These calculated values have been blurred a little, so none is exact.

[approximate PBE0] The trap level E_t − E_v (2+/0) for the Al–N complex (Al(Zr)–N(O)) in monoclinic zirconium oxide (P2₁/c) (remark: the host may rearrange around Al_Zr–N_O(0)) is 2.35 eV.
Within approximate DFT-HSE06, the impurity segregation energy (interface minus bulk In₀.₅Ga₀.₅P) for the C-for-As or C-for-P substitution at the heterointerface of In₀.₅Ga₀.₅P on (001)-oriented GaAs (1.56 x 10^14 cm^-2) comes to about -0.32 eV.
The lowest site segregation energy ΔE_seg that approximate DFT-r2SCAN assigns to the W host with Sr solute at T = 850 K is -3.64 eV.
The ΔE_v (film relative to the substrate) that approximate r2SCAN+rVV10 with HSE06 band edges assigns to Pm-3m Ca3BiN(100) on P42/mnm Bi2MgO6(100) is 1.44 eV.
For the F–N complex (F(O)–N(O)) in A-type lanthanum(III) oxide (remark: a level of F_O(0) may be missing), the pair binding energy for neutral pair from neutral constituents (> 0 is attractive) expected from approximate DFT-HSE06 is 3.14 eV.
The table lists the approximate HSE06 with spin–orbit coupling ΔE_c (second layer relative to the first layer) for the InGaP (In fraction 0.4375)/AlAs interface grown on AlP₀.₈₇₅Sb₀.₁₂₅(001) as -0.30 eV.
For monolayer ZrSe2 on Cd(10-10), the unrelaxed work of separation W_sep expected from approximate r2SCAN+rVV10 is about 0.85 J m⁻².
